# Properties predicted by machine learning

Compound	Symmetry	System	Method	Remark	Result
rhombohedral intermetallic KSr₃Pt₈	R3m, rhombohedral	V_{Sr}⁰, Sr-rich	ML-r2SCAN meta-GGA	-	formation energy E_f 2.76 eV
SrGd5Al5MoO18	P4mm	-	ML-r2SCAN meta-GGA	-	estimated E_gap 0.56 eV
tetragonal aluminum palladium tin antimonide (AlPd₂SnSb)	P4/nmm, tetragonal	-	ML-r2SCAN meta-GGA	-	intraband plasma frequency 5.52 eV
I4/mmm NbPd3(112) on Pm-3m ScPt3(100), fit 2	-	-	ML-r2SCAN+rVV10	this method failed a lab check	work of interfacial separation 4.66 J/m^2
cubic calcium magnesium manganese oxide (CaMg₃Mn₄O₁₂)	Im3̄, cubic	-	ML-PBEsol+U	-	electronic dielectric constant 9.4
AlZnGaSnAs4	P21/c	-	ML-HSE06+D3	-	heat of formation -0.33 eV per atom
a-Ga₂₃Ge₄₃Si₁₈S₁₆	-	-	ML-r2SCAN+rVV10	a learned potential made the glass	density 4.46 g/cm^3
orthorhombic cesium dichloroiodide(011)	Pnma, orthorhombic	-	ML-r2SCAN+rVV10	-	surface energy γ 0.20 J/m^2
amorphous Si60Zn20Ti20 oxide	-	-	ML-r2SCAN with HSE06's shift	a learned potential made the glass; this method failed a lab check	estimated Tauc gap 4.64 eV
Si(001) covered by Ta₂B, with interfacial B	-	-	ML-r2SCAN with HSE06 band edges	this method failed a lab check	electron barrier height 0.38 eV
triclinic Ga₂Pr₃Ba₆As₃O₂₂	P1̄, triclinic	-	ML-r2SCAN meta-GGA	-	ε(0) 19.0
orthorhombic francium gold germanide (Fr₃AuGe₄)	Pmmn, orthorhombic	-	ML-r2SCAN meta-GGA	-	hole eff. mass 0.61 m₀
rhombohedral Mg₂BrF₃	R3̄m, rhombohedral	V_{F}	ML-r2SCAN+rVV10 with HSE06 band edges	further charges may be stable	donor level (+/0) above E_v 4.51 eV
monoclinic indium scandium aluminum oxide (In₂ScAlO₆)	P2₁/c, monoclinic	-	ML-HSE06 hybrid DFT	-	heat of formation -2.50 eV per atom
tetragonal Ga₂CdGeN₄(103)	I4̄2m, tetragonal	-	ML-r2SCAN meta-GGA	-	surface energy γ 2.01 J/m^2
TiAl(101)/Pd₂Si(112̄1)	-	-	ML-r2SCAN+rVV10	this method failed a lab check	work of separation (WoS) 3.39 J/m^2
tetragonal NiCrV₂TiO₉(201)	P4₂/mnm, tetragonal	-	ML-r2SCAN+U	-	valence band maximum below the vacuum level 6.03 eV
largely disordered IrMn in contact with amorphous ZrO₂	-	-	ML-r2SCAN meta-GGA	a learned potential made the glass	work of adhesion W_ad for rigid separation 2.67 J/m^2
monoclinic Ga₃TiMgHfBO₁₁	P2₁, monoclinic	-	ML-r2SCAN meta-GGA	-	average electron effective mass 5.6 m₀
InAlP₂(001) covered by TiNi₂Ga	-	-	ML-r2SCAN with HSE06 band edges	this method failed a lab check	electron barrier height 0.93 eV
monoclinic In₆Tl₄U₂Mg₁₅S₃₂	C2/m, monoclinic	-	ML-r2SCAN and r2SCAN+rVV10	-	ε(0) 21.3
NaFe3Al6Si6O21(BO3)3Cl	R3m	Cl migration by the vacancy mechanism, charge: -1, path: the easiest	ML-r2SCAN+U on a learned potential's paths	-	activation energy for migration 4.14 eV
cubic RuSeS(100)	P2₁3, cubic	-	ML-r2SCAN meta-GGA	-	valence band maximum below the vacuum level 5.11 eV
monoclinic intermetallic Ca₃Mg₇In₄	C2/m, monoclinic	-	ML-r2SCAN meta-GGA	-	intraband plasma frequency 3.71 eV